ML estimates for real and hypothetical materials

We ran ML-r²SCAN+rVV10 with HSE06 band edges on Ta(110) deposited on litharge-structured PbO(001) and found that its n-type barrier height is 0.52 eV.
We ran ML-r²SCAN+rVV10 on amorphous Hf0.76Zr0.24O1.15N0.57 (remark: a learned potential made the glass) and found that its density is 8.89 g/cm³.
When the (1 0 2) surface of Ag1 Li1 Te1 (P4/nmm, no. 129) is calculated with ML-r²SCAN+rVV10, the surface formation energy is 0.41 J m-2.
We ran ML-r²SCAN+rVV10 on amorphous Te40Zr28Si26Hf6 oxide (remark: a learned potential made the glass) and found that its E_form is -2.43 eV atom⁻¹.
When an a-Y0.7Zr0.3O1.3/4H-SiC stack is calculated with ML-r²SCAN with hybrid band edges (remark: a learned potential made the glass; this method failed a lab check), the conduction band offset (CBO, Y0.7Zr0.3O1.3 relative to 4H-SiC) is -0.05 eV.
We ran ML-r²SCAN on the (1 0 0) surface of Ca2 Ge2 Pd3 (C2/m, no. 12) and found that its workfunction is 2.68 eV.
When Hf1 Mo1 O5 (P21, no. 4) is calculated with ML-r²SCAN, the static dielectric constant ε_0 is 16.4.
When Sr1 Te2 Y1 (Fmmm, no. 69) is calculated with ML-r²SCAN+rVV10, the bulk modulus B is 49.8 GPa.
We ran ML-r²SCAN on an YSn3/SiGe(110) Schottky contact and found that its interfacial energy per unit area (γ_int) is 0.40 J m-2.
We ran ML-r²SCAN+rVV10 on the (01-15) surface of Au1 Ba1 P1 Sn16 Sr2 (R-3m, no. 166) and found that its surface formation energy is 0.65 J m-2.
We ran ML-r²SCAN on a neutral nitrogen vacancy in N4 Ta1 Zr3 (P4/mmm, no. 123) (nitrogen chemical potential at its upper limit) and found that its defect formation energy is 1.73 eV.
We ran ML-r²SCAN on the (103) surface of VPd9Bi2 (P4/mmm) and found that its workfunction is 4.48 eV.
We ran ML-r²SCAN+rVV10 with HSE06 band edges on the cubic TlCl(110)/tetragonal HgCdTe2(001) [zincblende (100)] interface and found that its valence band offset of TlCl with respect to HgCdTe2 is -1.18 eV.
We ran ML-r²SCAN on Al2 As3 In1 (Cc, no. 9) (temperature: 300) and found that its Tr(κ_L)/3 of the isotopically pure material at 300 K (BTE, r2SCAN functional) is 21.0 W m-1 K-1.
When Cd3Ni(H2PO3)8·4H2O (P1) is calculated with ML-r²SCAN, the shear modulus is 16.1 GPa.
When orthorhombic LaGaO3(100) covered by monoclinic Pt3Si(11-1) is calculated with ML-r²SCAN+rVV10 (remark: this method failed a lab check), the ideal work of separation (W_sep) is 1.71 J m-2.